Estimated by a model fitted to DFT

P-3m1 Pr2O3(0001) deposited on P63mc PbI2(0001) [4H polytype]
functional: ML-predicted r2SCAN+rVV10
work of separation: 0.3 J/m²

Sr(111) on IrO2(110)
functional: ML-predicted r2SCAN+rVV10
remark: this method has passed no lab check, and failed one on pairs that react
work of separation: 3.5 J/m²

P63/mmc Ru(10-10) deposited on I-42d ZnGeP2(100)
functional: ML-predicted r2SCAN+rVV10
remark: this method failed a lab check: work of separation
work of separation: 3 J/m²

Ag(001) on LaGaO3(120) (orthorhombic perovskite structure)
functional: ML-predicted r2SCAN+rVV10
remark: this method failed a lab check: a work of adhesion's change between two substrates
work of separation: 0.8 J/m²

Fm-3m Ag(110) deposited on Pm-3m CsHgF3(110)
functional: ML-predicted r2SCAN+rVV10
remark: this method failed a lab check: work of separation
work of separation: 1.1 J/m²

R-3m RbErO2(0001) on Fm-3m CaO(100)
functional: ML-predicted r2SCAN+rVV10
work of separation: 0.2 J/m²

Pm-3m LiTl(110) deposited on F-43m BeS(110)
functional: ML-predicted r2SCAN+rVV10
remark: this method failed a lab check: work of separation
work of separation: 0.7 J/m²

C2/c ZnSiO3(100) deposited on P63/mmc K3Bi(0001)
functional: ML-predicted r2SCAN+rVV10
work of separation: 1.5 J/m²

I-4 Ni3P(110) deposited on P63/mmc Dy(10-10)
functional: ML-predicted r2SCAN+rVV10
work of separation: 3.3 J/m²

R-3m RbHoSe2(10-14) deposited on F-43m ZnS(110)
functional: ML-predicted r2SCAN+rVV10
work of separation: 0.4 J/m²

Pm-3m ZrIr3(111) deposited on Fm-3m Rb2O(111)
functional: ML-predicted r2SCAN+rVV10
remark: this method failed a lab check: work of separation
work of separation: 0.7 J/m²

P63/mcm Zr5Si3(10-10) deposited on Fm-3m TbAs(100)
functional: ML-predicted r2SCAN+rVV10
work of separation: 2.3 J/m²

I4/mmm Gd2BiO2(103) deposited on Pm-3m AuZn(110)
functional: ML-predicted r2SCAN+rVV10
work of separation: 1.2 J/m²

I4/mmm Gd2BiO2(103) deposited on Fddd SrN6(001)
functional: ML-predicted r2SCAN+rVV10
remark: this method failed a lab check: work of separation
work of separation: 0.8 J/m²

P-3m1 SnS2(0001) deposited on R-3m AgInO2(01-12)
functional: ML-predicted r2SCAN+rVV10
work of separation: 0.5 J/m²

P63/mmc Ti2InN(0001) deposited on P63mc CuI(10-10)
functional: ML-predicted r2SCAN+rVV10
remark: this method failed a lab check: work of separation
work of separation: 2.2 J/m²

Fm-3m Th(111) deposited on F-43m CdTe(110)
functional: ML-predicted r2SCAN+rVV10
remark: this method failed a lab check: work of separation
work of separation: 1.5 J/m²

Fm-3m Fe3Si(100) deposited on Pm-3m PbTiO3(100)
functional: ML-predicted r2SCAN+rVV10
remark: this method failed a lab check: work of separation
work of separation: 3.1 J/m²

Fd-3m YRh2(110) deposited on I-43m Pd16S7(110)
functional: ML-predicted r2SCAN+rVV10
work of separation: 3.5 J/m²

Ga(010) on BaSO4(100)
functional: ML-predicted r2SCAN+rVV10
remark: this method failed a lab check: a work of adhesion's change between two substrates
work of separation: 0.6 J/m²

P63/mmc Co(0001) deposited on Fm-3m HoS(100)
functional: ML-predicted r2SCAN+rVV10
work of separation: 2 J/m²

Cmcm CrB(010) deposited on P63/mcm Zr5Al3C(10-10)
functional: ML-predicted r2SCAN+rVV10
work of separation: 4.8 J/m²

I4/mcm Mo5Ge3(110) deposited on Pnma Ni2Si(100)
functional: ML-predicted r2SCAN+rVV10
work of separation: 4 J/m²

Fd-3m C(111) deposited on I4/mmm Ba2ZrO4(001)
functional: ML-predicted r2SCAN+rVV10
work of separation: 0.2 J/m²